Machine-learning estimates, not calculations

crystal  space group  system  method  remark  result
zinc-blende GaP  -  complex of the S_P substitutional defect and a single Se atom replacing P at nearest-neighbour separation  ML-HSE06  -  binding energy for S_P(+1) + Se_P(+1) → S_P–Se_P(+2) -0.34 eV
MgO  Fm-3m  Al_Mg-Cr_i complex  ML-HSE06  -  pair binding energy (Al_Mg(+1) + Cr_i(+3) → Al_Mg–Cr_i(+4)) -1.1 eV
monoclinic ZrO2  -  complex of an extra, interstitial F atom and a Li interstitial  ML-HSE06  shallow levels aren't counted  transition level above valence band (+1/0) 1.08 eV
tetragonal GeO2  -  Hf_Ge-K_i pair  estimated HSE06  -  binding energy, neutral complex from neutral partners 0.14 eV
wurtzite GaN  -  K_Ga substitutional defect and Si occupying one Ga site side by side  estimated HSE06  -  complex binding energy for total charge +1 0.67 eV
zinc-blende ZnSe  -  complex of Te on the Se sublattice and the V_Zn defect at nearest-neighbour separation  ML-predicted HSE06  shallow levels aren't counted  +1/0 level relative to the VBM 0.29 eV
Cu2O  Pn-3m  Cu interstitial and the Ni interstitial on neighbouring sites  surrogate HSE06  -  reaction energy gain for Cu_i(-1) + Ni_i(0) → Cu_i–Ni_i(-1) 0.45 eV
wurtzite AlN  -  first-neighbour pair formed by the N interstitial and the Co_i defect  estimated HSE06  shallow levels aren't counted  energy of the +3/+2 transition above the valence band top 0.56 eV
InP  F-43m  migration of interstitial H, zinc-blende, charge -1  ML-estimated r2SCAN  -  activation energy for migration 1.09 eV
zinc-blende GaSb  F-43m  complex of an empty Sb lattice site and Ge occupying one Ga site at nearest-neighbour separation  ML-HSE06  shallow levels aren't counted  thermodynamic charge transition level (0/-1) from the valence band 0.62 eV
bixbyite Y2O3  -  complex of Nb on the Y site and a vacant Y site  estimated HSE06  -  reaction energy gain for Nb_Y(0) + v_Y(-3) → Nb_Y–v_Y(-3) 0.31 eV
ZnS  -  vacancy-assisted Cu on Zn sites (with V_Zn) [-3], zinc-blende  ML-estimated r2SCAN  -  long-range migration barrier 1.39 eV
SiC  P63mc  +1 state of Co atom at an interstitial site, 4H  surrogate r2SCAN  -  long-range migration barrier 2.22 eV
C-type Sc2O3  -  Re on Sc's site next to a vacancy of O  ML-predicted HSE06  shallow levels aren't counted  location of ε(-2/-3) above the valence band edge 5.56 eV
α-Al2O3  -  K occupying one Al site next to F at a site normally held by O  ML-HSE06  -  fixed-charge binding energy for F_O(+1) + K_Al(0) → F_O–K_Al(+1) 1.18 eV
bixbyite In2O3  -  Sc substituting for In adjacent to substitutional B on the In site  ML-HSE06  shallow levels aren't counted  (+1/0) level measured from the valence band maximum 0.78 eV
2H-MoS2  P63/mmc  extra O atom between lattice sites immediately neighbouring Zr occupying one Mo site  estimated HSE06  -  binding energy (positive if they attract) (Zr_Mo(-2) + O_i(0) → Zr_Mo–O_i(-2)) 0.11 eV
zinc-blende GaAs  -  W occupying one Ga site paired with the Ga-on-As substitution at nearest-neighbour distance  ML-estimated HSE06  shallow levels aren't counted  ε(0/-1) − E_V 0.93 eV
C  Fd-3m  Bi at a C site next to an extra, interstitial K atom  estimated HSE06  shallow levels aren't counted  0/-1 level, VBM-referenced 5.24 eV
beta-Si3N4  -  substitutional Al on the Si site immediately neighbouring Al substituting for Si  estimated HSE06  -  binding energy (positive if they attract) (Fermi level at the valence band's top) 0.33 eV
In0.5Ga0.5As, with In and Ga in alternate (001) planes (the real alloy is mostly random)  -  Li on In's site next to interstitial Na  ML-estimated HSE06  -  binding energy (positive if they attract) (Fermi level at mid-gap) 0.82 eV
Hf0.5Zr0.5O2 in hafnia's polar orthorhombic form, with Hf and Zr in alternate (001) planes  -  Ca_Zr-K_i complex  ML-HSE06  shallow levels aren't counted  energy of the +1/-1 transition above the valence band top 1.06 eV
h-BN  -  complex of a fluorine atom occupying a nitrogen site and iron at a boron site  surrogate HSE06  shallow levels aren't counted  +1/0 ionization level above the VBM 3.5 eV
α-quartz SiO2  -  Li-on-Si substitution immediately neighbouring the Al_Si substitutional defect  surrogate HSE06  -  association energy for Al_Si(0) + Li_Si(+1) → Al_Si–Li_Si(+1) 1.81 eV